Q: What does ML-r2SCAN+rVV10 give for C13H13NO2 (Cc)?
A: The vib. free energy (200 K) is 201 meV atom⁻¹.

Q: What does ML-r2SCAN give for Sn(TeO3)2 (Pa-3)?
A: The maximum phonon frequency is 817 cm^-1.

Q: What does ML-r2SCAN give for La2Pd4P3 (I-4m2)?
A: The imaginary dielectric function ε_2 (interband only) at 0.5 eV is 26.

Task: estimate the ML-r2SCAN+rVV10 result for a neutral missing silver atom (v_Ag) in Tl12Ag5BiCuTa5Te20Se4 (F222).
Answer: change in total cell magnetization due to one vacancy 0.08 μB

Task: estimate the ML-r2SCAN result for Sr6TiRe2O12 (C2/m).
Answer: Ranganathan–Ostoja-Starzewski anisotropy index 0.18

Task: estimate the ML-r2SCAN result for Ba2MgSbO6 (Fm-3m).
Answer: longitudinal sound velocity 5.8 km/s

Q: What does ML-r2SCAN give for Ti2MoHf2 (P4/mbm)?
A: The imaginary dielectric function ε_2 (interband only) at 1.25 eV is 31.

Q: What does ML-r2SCAN give for double perovskite Ba2CdTeO6?
A: The maximum phonon gap is 129 cm^-1.

Q: What does ML-r2SCAN+rVV10 give for Zr4CSe5 (C2/m)?
A: The minimum unscreened plasma frequency is 1.6 eV.

Q: What does ML-r2SCAN give for Mo46B29Hf15Si10 amorphous alloy (remark: a learned potential made the glass)?
A: The average bond length is 2.68 Å.

Task: estimate the ML-r2SCAN result for Ti5PtSb3 (P63/mcm).
Answer: imaginary dielectric function ε_2 (interband only) at 5 eV 12

Task: estimate the ML-r2SCAN result for Ba3SrN2F2 (R3m).
Answer: cell volume per atom 22 Å3/atom

Task: estimate the ML-r2SCAN+rVV10 result for La8ZnAs4S3 (R-3m).
Answer: reflectance at 550 nm 22 %

Task: estimate the ML-r2SCAN with spin–orbit coupling result for La3AuSnTe7 (P63).
Answer: spin-splitting energy ΔE (VB) 49.1 meV

Q: What does ML-r2SCAN give for EuW2As2 (I4/mmm)?
A: The Ranganathan–Ostoja-Starzewski anisotropy index is 2.0.

Task: estimate the ML-r2SCAN result for BaY2MgGe3Pt2 (Cmmm).
Answer: reflectance at 550 nm 45 %